K3YBi2W3Se15 (C2/m, monoclinic); ML-r2SCAN+rVV10; energy of formation -0.78 eV per atom
film of niobium(110) on matlockite-structured lanthanum oxychloride (001); ML-r2SCAN+rVV10 with HSE06 band edges; electron barrier 1.31 eV
CeMgGaSe2S2 (P4mm, tetragonal); ML-r²SCAN (remark: without LO-TO splitting); top optical phonon 357 cm⁻¹
CuScS2(11-20) [P3m1]/Al4SiC4(10-10) [P63mc] interface; ML-r2SCAN+rVV10 (remark: this method failed a lab check); work of separation 1.52 J/m²